Rough figures, taken from calculations and perturbed at random

approximate HSE06 predicts that Mn_i in charge state +2 in CdTe (zinc-blende, unpaired electrons: 5) (remark: The lowest form's or the saddle's largest moves, in the smaller cell and then in HSE06, add up to over 0.8 Å, so HSE06's value is less sure) has a migration barrier (in all three dimensions) of 0.62 eV.
approximate r2SCAN gives N_int in Nb (Im-3m) (bcc) a kinetic barrier to long-range diffusion (in all three dimensions) of 1.66 eV.
approximate HSE06 gives C on Al's site next to Zn on Al's site in α-Al2O3 a binding energy (positive if they attract) (C_Al(+2) + Zn_Al(0) → C_Al–Zn_Al(+2)) of 1.48 eV.
approximate HSE06 gives a single Y atom replacing Zr as a nearest neighbour of N at a site normally held by O in monoclinic ZrO2 (P21/c) an energy of the +1/-2 transition below the conduction band bottom of 3.29 eV.
approximate HSE06 predicts that an empty Zn lattice site paired with the V_O defect at nearest-neighbour distance in wurtzite ZnO (P63mc) has a neutral complex dissociation energy of 4.37 eV.
approximate HSE06 gives Cl substituting for C next to a vacancy on the Si site in 4H-SiC (remark: v_Si can rearrange into a lower defect) a binding energy of the pair in charge state 0 of 6.52 eV.
approximate HSE06 gives a nearest-neighbor pair of Ta replacing a Hf atom and substitutional Ca on the Hf sublattice in monoclinic HfO2 a pair binding energy at total charge -3 of -0.79 eV.
approximate r2SCAN predicts that Ar(i) in charge state 0 in HfSiO4 (zircon-type) has a migration barrier (along [0 0 1]) of 0.25 eV.
approximate HSE06 predicts that N occupying one Ge site immediately neighbouring B occupying one Ge site in germanium has an energy released by the reaction B_Ge(-1) + N_Ge(-1) + e⁻ → B_Ge–N_Ge(-3) of -0.45 eV.
approximate HSE06 predicts that a Li_Zn substitution next to Mg on the Zn site in InGaZnO4 (P2/m) (an ordered alloy) has a +1/0 level below the conduction band minimum of 2.37 eV.
approximate HSE06 predicts that Be on B's site next to C on N's site in h-BN (P63/mmc) has a ε(+1/0) referenced to the valence band edge of 0.52 eV.
approximate HSE06 predicts that the nearest-neighbour pair of one Mg atom in place of a host Ti atom and Y at a site normally held by Ti in anatase TiO2 (remark: the host may rearrange around Mg_Ti–Y_Ti(0)) has a 0/-1 charge-state transition energy above the VBM of 0.83 eV.